Formula, Symmetry, Theory, Result
"YB₁₂(100)/RuO₂(110) interface, coincidence cell 2", -, ML-r2SCAN+rVV10, Φ(YB₁₂) − Φ(RuO₂) -0.93 eV
W₇Ni₂₄Fe₄V, C2/m, ML-r2SCAN meta-GGA, θ_Debye 434 K
In₂NiMgB, P4/mmm, ML-r2SCAN meta-GGA, mean interband ε″ (800–2500 nm) 29.5
Hg₁₂K, Im-3, ML-r2SCAN meta-GGA, DOS at the Fermi level 0.297 per eV per atom
HgNdSb, P6₃mc, ML-r2SCAN meta-GGA, smallest intraband plasma frequency 0.90 eV
TiFe2B2, I4/mmm, ML-r2SCAN meta-GGA, interband ε2 at 1.5 eV 29.2
V4Fe2GePt6N3, P1, ML-r2SCAN meta-GGA, Poisson's ratio (μ) 0.324
TaZrY, R3, ML-r2SCAN meta-GGA, absorption cross section per unit volume of a small sphere in water from 400 to 700 nm 14.2 μm²/μm³